Exercise 4. Use the fact that the ML-estimated band gap of LaYBaZnO5 is 5.03 electron-volts.
At ambient conditions the ML-estimated band gap of monoclinic Zn3As2H4O10 (C2/c) is 4.2 eV.
<!-- Rb3Li12Mg2Fe3Br25 ML-estimated band gap energy: 3.1 eV -->
Figure 3. Structure of Ca2ZnCl2O2, whose ML-estimated E_g is 4.1 eV.
hexagonal Y0.11Al0.89N (P63mc): ML-estimated E_g = 5.2 eV
HgGeN2's room-temperature ML-estimated bandgap is 2.84 eV.
Zn7S5Br4, ML-estimated band gap: 3.2 eV (RT)
Slide 4: P0.2As1.8O3 at a glance
ML-estimated fundamental band gap: 5.8 eV